Surrogate-model predictions

formula, theory, remark, result
β-Al1.5In0.5O3/β-AlGaO3 on β-Al0.5In0.25Ga1.25O3(−201), an ML model of a dielectric-dependent hybrid+SOC, this method failed a lab check, conduction band offset (β-AlGaO3 relative to β-Al1.5In0.5O3) -0.2 eV
K0.5Na0.5Nb0.75Sb0.25O3–KNbO3 heterointerface grown on SrTiO3(001), an ML model of a dielectric-dependent hybrid+SOC, this method failed a lab check, conduction band offset (KNbO3 relative to K0.5Na0.5Nb0.75Sb0.25O3) -0.3 eV
SrZr0.5Sn0.5O3/Ba0.5Sr0.5ZrO3 on NdScO3(001), an ML model of a dielectric-dependent hybrid+SOC, this method failed a lab check, conduction band offset (Ba0.5Sr0.5ZrO3 relative to SrZr0.5Sn0.5O3) -1.1 eV
PbZrO3–BiLuO3 heterointerface grown on SrHf0.75Ti0.25O3(001), an ML model of a dielectric-dependent hybrid+SOC, this method failed a lab check, conduction band offset (BiLuO3 relative to PbZrO3) 0.6 eV
AgNbO3–SrZrO3 heterointerface grown on SrTiO3(001), an ML model of a dielectric-dependent hybrid+SOC, this method failed a lab check, conduction band offset (SrZrO3 relative to AgNbO3) 2.4 eV
Ba0.5Sr0.5HfO3–AgNbO3 heterointerface grown on PbZr0.5Sn0.5O3(001), an ML model of a dielectric-dependent hybrid+SOC, this method failed a lab check, conduction band offset (AgNbO3 relative to Ba0.5Sr0.5HfO3) -2.6 eV
Y0.5Bi0.5ScO3/CaHf0.5Sn0.5O3 on BaHf0.25Ti0.75O3(001), an ML model of a dielectric-dependent hybrid+SOC, this method failed a lab check, conduction band offset (CaHf0.5Sn0.5O3 relative to Y0.5Bi0.5ScO3) 1.0 eV
LaLuO3–PbZrO3 heterointerface grown on LSAT(001), an ML model of a dielectric-dependent hybrid+SOC, this method failed a lab check, conduction band offset (PbZrO3 relative to LaLuO3) -3.0 eV
SrTiO3–BaSn0.25Ti0.75O3 heterointerface grown on SrTiO3(001), an ML model of a dielectric-dependent hybrid+SOC, this method failed a lab check, conduction band offset (BaSn0.25Ti0.75O3 relative to SrTiO3) -0.2 eV
SrHf0.75Sn0.25O3–LaSc0.25Lu0.75O3 heterointerface grown on GdScO3(001), an ML model of a dielectric-dependent hybrid+SOC, this method failed a lab check, conduction band offset (LaSc0.25Lu0.75O3 relative to SrHf0.75Sn0.25O3) 0.8 eV
LaGaO3–SrGeO3 heterointerface grown on LaScO3(001), an ML model of a dielectric-dependent hybrid+SOC, this method failed a lab check, conduction band offset (SrGeO3 relative to LaGaO3) -3.0 eV
β-AlIn0.25Ga0.75O3–β-Al1.5In0.5O3 heterointerface grown on β-Ga2O3(010), an ML model of a dielectric-dependent hybrid+SOC, this method failed a lab check, conduction band offset (β-Al1.5In0.5O3 relative to β-AlIn0.25Ga0.75O3) 0.2 eV